Machine-learning estimates for real and hypothetical materials.

## InGa2S4 (P-1)
ML-r²SCAN+rVV10 results
vibrational contribution to the free energy at 1000 K: -364 meV per atom

## Sr3WO6 (R-3)
ML-r²SCAN results
vibrational contribution to the free energy at 1000 K: -261 meV per atom

## GaPdPb (F-43m)
ML-r²SCAN results
vibrational contribution to the free energy at 1000 K: -533 meV per atom

## NbIn2B3NO8 (P2/m)
ML-r²SCAN results
vibrational contribution to the free energy at 1000 K: -145 meV per atom

## Lu2Sc4Te6Se3 (Cmc21)
ML-r²SCAN results
vibrational contribution to the free energy at 1000 K: -467 meV per atom

## Mn(SO3)2 (P21/c)
ML-r²SCAN+U results
vibrational contribution to the free energy at 1000 K: -160 meV per atom

## Fe3(OH)9·H2O (P21)
ML-r²SCAN results
vibrational contribution to the free energy at 1000 K: -11 meV per atom

## Na2MnP2S6 (P-1)
ML-r²SCAN+rVV10 results
vibrational contribution to the free energy at 1000 K: -341 meV per atom

## Sc4Ga3FeCo4Cu (Cm)
ML-r²SCAN results
vibrational contribution to the free energy at 1000 K: -359 meV per atom

## Pb4MgS5 (R-3m)
ML-r²SCAN+rVV10 results
vibrational contribution to the free energy at 1000 K: -475 meV per atom

## RaMgTeO6 (P312)
ML-r²SCAN+U results
vibrational contribution to the free energy at 1000 K: -230 meV per atom

## ordered MgSn0.5Ge0.5P2 (I-4)
ML-r²SCAN results
vibrational contribution to the free energy at 1000 K: -310 meV per atom

## LaSbS3 (P21/m)
ML-r²SCAN+rVV10 results
vibrational contribution to the free energy at 1000 K: -404 meV per atom

## Sr(N3)2 (P21/m)
ML-r²SCAN+rVV10 results
vibrational contribution to the free energy at 1000 K: -186 meV per atom

## CdCu3Bi6BS13 (P21/m)
ML-r²SCAN results
vibrational contribution to the free energy at 1000 K: -421 meV per atom

## Cs3MoO3(PO4) (C2/m)
ML-r²SCAN results
vibrational contribution to the free energy at 1000 K: -308 meV per atom